Estimates for ideal, clean interfaces

formula & method & remark & result \\
\hline
Ti-terminated 211 MAX-type Ti$_2$SnC (0001)/Sc (0001) interface & surrogate r2SCAN+rVV10 & this method has passed no lab check, and failed one on pairs that react & separation work 3.38 J m⁻² \\
hexagonal Ru (10-11) on a cubic AgSbF$_6$ (110) substrate & surrogate r2SCAN+rVV10 & this method failed a lab check: work of separation & ideal work of separation (W$_{sep}$) 1.19 J m⁻² \\
hexagonal Zn (0001) on a cubic ZrN (100) substrate & surrogate r2SCAN+rVV10 & - & ideal work of separation (W$_{sep}$) 1.65 J m⁻² \\
P-6m2 LiPd(10-10) on R-3m MgCN2(01-12) & surrogate r2SCAN+rVV10 & this method failed a lab check: work of separation & ideal work of separation (W$_{sep}$) 0.78 J m⁻² \\
rock-salt ThGe (100) on an orthorhombic BaMgF$_4$ (010) substrate & surrogate r2SCAN+rVV10 & this method failed a lab check: work of separation & ideal work of separation (W$_{sep}$) 0.79 J m⁻² \\
Pm-3n Mo3Ge(100) on I4/m Ta4N5(001) & surrogate r2SCAN+rVV10 & - & ideal work of separation (W$_{sep}$) 3.37 J m⁻² \\
R-3m PtCoO2(0001) on P-3m1 MgBr2(0001) & surrogate r2SCAN+rVV10 & this method failed a lab check: work of separation & ideal work of separation (W$_{sep}$) 0.91 J m⁻² \\
SiO$_2$ (001) [P4$_1$2$_1$2] on a monoclinic ScTaO$_4$ (110) substrate & surrogate r2SCAN+rVV10 & - & ideal work of separation (W$_{sep}$) 2.21 J m⁻² \\
orthorhombic Pd$_7$Se$_4$ (100) on a TiSi$_2$ (010) [Cmcm] substrate & surrogate r2SCAN+rVV10 & - & ideal work of separation (W$_{sep}$) 3.3 J m⁻² \\
I4/mmm Na2HgO2(001) on Fm-3m LuN(100) & surrogate r2SCAN+rVV10 & - & ideal work of separation (W$_{sep}$) 1.96 J m⁻² \\
body-centered cubic Nb (110) on a TiSi$_2$ (010) [Cmcm] substrate & surrogate r2SCAN+rVV10 & - & ideal work of separation (W$_{sep}$) 4.49 J m⁻² \\
full-Heusler Co$_2$MnAl (100) on a monoclinic Co$_2$Al$_9$ (001) substrate & surrogate r2SCAN+rVV10 & - & ideal work of separation (W$_{sep}$) 4.21 J m⁻² \\
zinc-blende BN (110) on a cubic CdTe (110) substrate & surrogate r2SCAN+rVV10 & - & ideal work of separation (W$_{sep}$) 0.3 J m⁻² \\
tetragonal Ti$_2$N (110) on a monoclinic LaNbO$_4$ (010) substrate & surrogate r2SCAN+rVV10 & this method failed a lab check: work of separation & ideal work of separation (W$_{sep}$) 1.88 J m⁻² \\
AlB2-type ThNi$_2$ (0001) on a rhombohedral KTbS$_2$ (0001) substrate & surrogate r2SCAN+rVV10 & this method failed a lab check: work of separation & ideal work of separation (W$_{sep}$) 0.51 J m⁻² \\
monoclinic TaSe$_3$ (10-1) on an orthorhombic Rb$_2$PtS$_2$ (011) substrate & surrogate r2SCAN+rVV10 & this method failed a lab check: work of separation & ideal work of separation (W$_{sep}$) 0.4 J m⁻² \\
TiAl3-type NbGa$_3$ (112) on a cubic LuS (100) substrate & surrogate r2SCAN+rVV10 & - & ideal work of separation (W$_{sep}$) 2.05 J m⁻² \\
hexagonal NbSe$_2$ (0001) on a cubic CuI (110) substrate & surrogate r2SCAN+rVV10 & this method failed a lab check: work of separation & ideal work of separation (W$_{sep}$) 0.41 J m⁻² \\
face-centered cubic Pt (110) on an orthorhombic CrB (111) substrate & surrogate r2SCAN+rVV10 & - & ideal work of separation (W$_{sep}$) 4.36 J m⁻² \\
cubic CoCr$_2$O$_4$ (110) on a cubic GaAs (110) substrate & surrogate r2SCAN+rVV10 & - & ideal work of separation (W$_{sep}$) 1.35 J m⁻² \\
P4/nmm ZrSiSe(001) on P-3m1 SrZn2P2(0001) & surrogate r2SCAN+rVV10 & this method failed a lab check: work of separation & ideal work of separation (W$_{sep}$) 0.5 J m⁻² \\
cubic NbC (100) on a tetragonal K$_2$HgO$_2$ (001) substrate & surrogate r2SCAN+rVV10 & this method failed a lab check: work of separation & ideal work of separation (W$_{sep}$) 0.45 J m⁻² \\
Fd-3m NdMg2(111) on Pm-3m TbHg(100) & surrogate r2SCAN+rVV10 & - & ideal work of separation (W$_{sep}$) 2.34 J m⁻² \\
cubic ScPt$_3$ (110) on a NaCl-type InTe (110) substrate & surrogate r2SCAN+rVV10 & - & ideal work of separation (W$_{sep}$) 2.6 J m⁻² \\